A fitted model's guesses for known or invented materials (not simulated directly).

Compound	Symmetry	Functional	Result
Ta5SiTe4(0 0 1)	I4/m, tetragonal	ML-RPBE	adsorption energy of H by RPBE 0.22 eV
Sr5Si6(2 0 1)	Cmmm, orthorhombic	ML-RPBE	adsorption energy of H by RPBE -0.32 eV
Sr4HoSn6H3O19(1 0 0)	Fmm2, orthorhombic	ML-RPBE	adsorption energy of C by RPBE 3.93 eV
Pt2SnSb(11-22)	P-6m2, hexagonal	ML-RPBE	adsorption energy of H by RPBE 0.01 eV